Values estimated by a neural network (not simulated directly):

[ML-DFT-r2SCAN] LaNF2 in Immm, No. 71: elastic shear modulus = 20.5 GPa
[ML-r2SCAN+rVV10] K2TiAs2S6 in P-3, No. 147: elastic shear modulus = 15.9 GPa
[ML-r2SCAN+rVV10] RaSr11V24O72 in Pm, No. 6: elastic shear modulus = 27.6 GPa
[ML-DFT-r2SCAN] FePd3Si2 in Pc, No. 7: elastic shear modulus = 53 GPa
[ML-DFT-r2SCAN] Sr2CaMg3 in P4/mmm, No. 123: elastic shear modulus = 13.3 GPa
[ML-r2SCAN+rVV10] Al2CTe in P41212, No. 92: elastic shear modulus = 51 GPa
[ML-DFT-r2SCAN] CdGdAsS in Pmn21: elastic shear modulus = 28.6 GPa
[ML-DFT-r2SCAN] CaLaZn2W2 in P-3m1, No. 164: elastic shear modulus = 34.2 GPa